Machine-learning estimates, not calculations

ML-estimated HSE06 hybrid DFT gives the (Al<sub>Mo</sub> + H<sub>i</sub>) complex in 2H-MoS<sub>2</sub> (No. 194) (remark: shallow levels aren't counted) an acceptor level (0/-) above E<sub>v</sub> of 0.03 eV.
ML-predicted r2SCAN meta-GGA gives Ru<sub>i</sub> diffusion in wurtzite GaN (No. 186) (4+ charge state) a migration barrier of 1.94 eV.
ML-predicted r2SCAN meta-GGA predicts that Ti migration by the vacancy mechanism in ZrO2 (P42/nmc) (tetragonal, on Zr's site, paired with a vacancy of Zr, charge -4) has a migration barrier of 2.95 eV.
estimated HSE06 hybrid DFT predicts that Cl on C's site next to S on C's site in 4H-SiC (P63mc) has an association energy (isolated defects minus complex) for (Cl<sub>C</sub>–S<sub>C</sub>)<sup>-</sup> from Cl<sub>C</sub><sup>-</sup> + S<sub>C</sub><sup>0</sup> of 0.51 eV.
surrogate HSE06 hybrid DFT predicts that the (C<sub>Zr</sub> + N<sub>O</sub>) complex in HfZrO<sub>4</sub> (hafnium zirconium oxide) (No. 7) (modeled as an ordered alloy) has an association energy (isolated defects minus complex) for (C<sub>Zr</sub>–N<sub>O</sub>)<sup>5+</sup> from C<sub>Zr</sub><sup>0</sup> + N<sub>O</sub><sup>5+</sup> of 3.71 eV.
surrogate r2SCAN meta-GGA predicts that Fe migration by the vacancy mechanism in SnO2 (P42/mnm) (rutile, on Sn's site, paired with a vacancy of Sn, charge -5) has a migration barrier of 1.94 eV.
surrogate HSE06 hybrid DFT predicts that the (W<sub>La</sub> + V<sub>Al</sub>) complex in rhombohedral perovskite AlLaO<sub>3</sub> has an association energy (isolated defects minus complex) for (W<sub>La</sub>–V<sub>Al</sub>)<sup>0</sup> from W<sub>La</sub><sup>3+</sup> + V<sub>Al</sub><sup>3-</sup> of 2.03 eV.
ML-predicted HSE06 hybrid DFT predicts that the (Fe<sub>Si</sub> + Na<sub>Si</sub>) complex in alpha-quartz O<sub>2</sub>Si (No. 154) (remark: shallow levels aren't counted) has a triple acceptor level (2-/3-) above E<sub>v</sub> of 4.29 eV.